| crystal | method | Schottky barrier to the conduction band [eV] |
|---|---|---|
| Ce(001) on Al2SiO5(101) (andalusite structure) | ML-r2SCAN+rVV10 with HSE06 band edges | 1.93 |